{"formula": "AgPtSe4", "sg": "P2/m", "xc": "ML-r²SCAN", "plasma frequency [eV]": 2.89}
{"formula": "EuBiO2F", "sg": "P2_1/m, #11", "xc": "ML-r²SCAN", "plasma frequency [eV]": 0.79}
{"formula": "Ti2VGe", "sg": "P4/mmm, #123", "xc": "ML-r²SCAN", "plasma frequency [eV]": 2.87}
{"formula": "Au3Zn2Mg", "sg": "P-3m1", "xc": "ML-r²SCAN", "plasma frequency [eV]": 8.61}
{"formula": "Mg6IrAg2", "sg": "P4/mmm, #123", "xc": "ML-r²SCAN", "plasma frequency [eV]": 6.05}
{"formula": "Ba2YGa2Pd2Pt2", "sg": "C2/m, #12", "xc": "ML-r²SCAN", "plasma frequency [eV]": 3.43}
{"formula": "Co2AuTa4S12", "sg": "C2/m, #12", "xc": "ML-r2SCAN+rVV10", "plasma frequency [eV]": 1.45}
{"formula": "Zn2CoRu", "sg": "P4/mmm", "xc": "ML-r²SCAN", "plasma frequency [eV]": 4.08}
{"formula": "La8CoGa2", "sg": "C2/m, #12", "xc": "ML-r²SCAN", "plasma frequency [eV]": 2.20}
{"formula": "Ti4MoSi3", "sg": "I4/mcm, #140", "xc": "ML-r²SCAN", "plasma frequency [eV]": 2.27}
{"formula": "BaAu3Sn", "sg": "P4/nmm, #129", "xc": "ML-r²SCAN", "plasma frequency [eV]": 4.22}
{"formula": "CrRhAg", "sg": "P-62m, #189", "xc": "ML-r²SCAN", "plasma energy in r2SCAN [eV]": 2.91}
{"formula": "Ba2CaVSi4As2Pt6", "sg": "Pmc2_1, #26", "xc": "ML-r²SCAN", "plasma frequency [eV]": 2.27}
{"formula": "Ta2Cu8Ir3Ru", "sg": "C2, #5", "xc": "ML-r²SCAN", "plasma frequency [eV]": 3.05}
{"formula": "Ti6RhP2", "sg": "P-62m, #189", "xc": "ML-r²SCAN", "plasma frequency [eV]": 2.89}
{"formula": "Hf2MoTa", "sg": "P1, #1", "xc": "ML-r²SCAN", "plasma frequency [eV]": 3.39}
{"formula": "Y5IrS4", "sg": "I4/mmm, #139", "xc": "ML-r²SCAN", "plasma frequency [eV]": 3.94}
{"formula": "ScBe6AlNi8Ge3", "sg": "Cm, #8", "xc": "ML-r2SCAN, from the Fermi surface", "mean plasma frequency [eV]": 3.86}
{"formula": "CaAu4Ga2Al", "sg": "R-3m", "xc": "ML-r²SCAN", "plasma frequency [eV]": 6.13}
{"formula": "Yb6Mn23Zr", "sg": "P21/c", "xc": "ML-r²SCAN", "plasma frequency [eV]": 0.99}
{"formula": "La2MgIn3CuPd2", "sg": "P4/mmm, #123", "xc": "ML-r²SCAN", "plasma frequency [eV]": 3.97}
{"formula": "Cs2Zn3ScF12", "sg": "R-3m, #166", "xc": "ML-r²SCAN", "plasma frequency [eV]": 0.95}
{"formula": "Zr5Pd9P7", "sg": "Amm2, #38", "xc": "ML-r²SCAN", "plasma frequency [eV]": 1.77}
{"formula": "Zr2Pd5GeSi2", "sg": "P31m, #157", "xc": "ML-r²SCAN", "plasma frequency [eV]": 2.70}
{"formula": "Hf3Ta3CoB4", "sg": "P-1, #2", "xc": "ML-r²SCAN", "plasma frequency [eV]": 2.74}
{"formula": "Sc2Zn2Mg", "sg": "P4/mbm, #127", "xc": "ML-r²SCAN", "plasma frequency [eV]": 3.76}
{"formula": "KRh2Ge2", "sg": "I4/mmm, #139", "xc": "ML-r²SCAN", "plasma frequency [eV]": 3.65}
{"formula": "AcPdIn", "sg": "Pnma", "xc": "ML-r²SCAN", "plasma frequency [eV]": 2.83}
{"formula": "MgMnO4", "sg": "C222_1, #20", "xc": "ML-r2SCAN+U", "plasma frequency [eV]": 0.33}
{"formula": "Sr3Pd12Ga", "sg": "P4/mmm, #123", "xc": "ML-r²SCAN", "plasma frequency [eV]": 3.16}
{"formula": "BCuIn4Se8", "sg": "R3m, #160", "xc": "ML-r2SCAN+rVV10", "plasma frequency [eV]": 0.49}
{"formula": "YOs2B2", "sg": "P4/nmm", "xc": "ML-r²SCAN", "plasma frequency [eV]": 3.82}